Y7Pd2Te2 [Imm2] by ML-DFT (r2SCAN) -> bulk modulus 63 GPa